Q: What does ML-r²SCAN give for a neutral missing B atom (v_B) in C7H6BNO2 (space group I222) (B-rich growth conditions)?
A: The defect formation energy is 6.0 eV.

Q: What does ML-r²SCAN give for a dilute Hf solute in Rh (space group Fm-3m)?
A: The heat of solution from its element is -2.6 eV.